compound  space group  functional  remark  highest phonon wavenumber at q = 0 (without LO–TO splitting) [1/cm]
Al2 As1 H3 O7  C2/m  ML-r²SCAN  without LO-TO splitting  3775